- orthorhombic InPO₄ in Cmcm, N_O defect, Δμ at the growth limit of lowest defect ΔHf: ML-r2SCAN with HSE06 band edges (remark: further charges may be stable) formation energy (charge +2, Fermi level at VBM) 1.58 eV
- rhombohedral Sr₃CaGeO₆ in R3̄c, V_Ge defect, Δμ at the growth limit of lowest defect ΔHf: ML-r2SCAN with HSE06 band edges (remark: further charges may be stable) formation energy (charge +2, Fermi level at VBM) 3.64 eV